Properties predicted by machine learning for possibly hypothetical materials

formula; functional; remark; ideal work of separation (W_sep) [J m-2]
CuPd(110) on Ni2Si(210) (Co2Si structure); ML-r2SCAN+rVV10; this method failed a lab check; 3.66